Machine-learning estimates, not calculations

ML-estimated HSE06 predicts that a nearest-neighbor pair of a missing nitrogen atom and substitutional hafnium on the silicon sublattice in β-Si3N4 has a binding energy for Hf_Si(0) + v_N(-1) → Hf_Si–v_N(-1) of 2.04 eV.
surrogate HSE06 predicts that a nearest-neighbor pair of an extra, interstitial fluorine atom and barium substituting for zinc in wurtzite ZnO has a binding energy in the neutral charge state of 0.64 eV.
ML-predicted HSE06 gives In_Hf bound to a nearest-neighbour Hf vacancy [-5] in HfO2 (monoclinic) an energy barrier for diffusion (excluding formation) of 2.4 eV.
estimated HSE06 predicts that As on Ga's site next to Sn on Ga's site in beta-Ga2O3 in C2/m has a binding energy in the neutral charge state of 0.05 eV.
estimated HSE06 predicts that La on Mo's site next to interstitial H in 2H-MoS2 in P63/mmc has a binding energy (positive if they attract) (La_Mo(-1) + H_i(+1) → La_Mo–H_i(0)) of 0.89 eV.
ML-r2SCAN predicts that interstitial Sn, q = 0 in ZrO2 (tetragonal) has a migration energy of 1.34 eV.
surrogate HSE06 predicts that an extra Cu atom between lattice sites next to a single Cd atom replacing Si in α-quartz SiO2 (remark: shallow levels aren't counted) has a -1/-3 thermodynamic level (from VBM) of 7.35 eV.
ML-predicted HSE06 gives As migration by the interstitial mechanism in YF3 in Pnma (orthorhombic, charge -1) a hopping barrier for long-range diffusion of 0.64 eV.